# Estimates from a network trained on simulations (not first-principles results)

compound  symmetry  theory  compression modulus [GPa]
orthorhombic B3 N3 P2 Ra1 Zn2  Amm2  ML-DFT-r2SCAN  82
YScIr3Al  P4/mmm  ML-DFT-r2SCAN  180
tetragonal Eu1 Ga2 Zn2  I4/mmm  ML-DFT-r2SCAN  68
rhombohedral Ac12 Ga1 O24 Sn2 V1  R-3  ML-DFT-r2SCAN  101
orthorhombic Ge1 Hg2 Se1  Pmn21  ML-r²SCAN+rVV10  32
monoclinic Mg4 Mn1 O5  P21  ML-r²SCAN+U  161
monoclinic Cu2 Sb1 Sc1 Te4  P2/m  ML-r²SCAN+rVV10  58
orthorhombic Nb1 P8 Sc4 Ti3  Cmmm  ML-DFT-r2SCAN  123
YNiH3  Cmcm  ML-r²SCAN+D4  110
triclinic Cu6 Sn1 Zn1  P-1  ML-DFT-r2SCAN  133
tetragonal Al2 C1 Ga2 Ni4  P4/mmm  ML-DFT-r2SCAN  175
orthorhombic CdSn2H4C2N10  Pbcn  ML-r²SCAN+rVV10  60
rhombohedral C3 O2 Zr8  R-3m  ML-DFT-r2SCAN  162
CrRuRhNi  R-3c  ML-DFT-r2SCAN  219
cubic Hg1 Ni3 Pr4 Ru1 Sr3  F-43m  ML-r²SCAN+rVV10  50
trigonal Co2 Ge2 Mg1 Sr1  P-3m1  ML-DFT-r2SCAN  72
orthorhombic B2 Sm1 W1  Cmcm  ML-DFT-r2SCAN  169
tetragonal Mg2 Pt5 Zn1  P4/mmm  ML-DFT-r2SCAN  182
orthorhombic Al1 Ba2 Ga3  Fmmm  ML-DFT-r2SCAN  40
C8H6BrNS2  P21  ML-r²SCAN+rVV10  11
Ba2GaGe2  I4mm  ML-DFT-r2SCAN  36
monoclinic Au1 Ga1 Ir1 La2  P21/m  ML-DFT-r2SCAN  74
BaCa10CdGa2Ir  P42/n  ML-DFT-r2SCAN  26
GdNb3C4  I4132  ML-DFT-r2SCAN  245
Ca6Mn7P2O22  I4/mmm  ML-r²SCAN+rVV10  167
monoclinic La3 Rh2 Sn3  C2/m  ML-DFT-r2SCAN  72
NaBiS2  R-3m  ML-r²SCAN+rVV10  48
triclinic Cd16 Ge1 Hg7 N16 S8  P1  ML-r²SCAN+rVV10  63
monoclinic O6 Sr2 U1 Y1  P21  ML-DFT-r2SCAN  126
rhombohedral Na1 Ni6 O7  R-3  ML-r²SCAN+U  183
hexagonal Co2 Fe3 Si5  P-62m  ML-DFT-r2SCAN  196
orthorhombic Cu24 Ge4 Hf1 Zr3  Amm2  ML-r²SCAN+rVV10  156